A fitted model's guesses for possibly hypothetical materials (not first-principles results).

Calculations on Ta9Ge2 (space group C2/m) with ML-r2SCAN yield a bulk modulus K of 202 GPa.
Calculations on C₉H₁₂N₄O (space group P-1) with ML-r2SCAN+rVV10 yield a bulk modulus K of 13.6 GPa.
With ML-r2SCAN, we obtain for LaGeAsO6 (space group P312) a bulk modulus K of 166 GPa.
With ML-r2SCAN+rVV10, we obtain for Sr2LaInSe5 (space group Cmc21) a bulk modulus K of 42.2 GPa.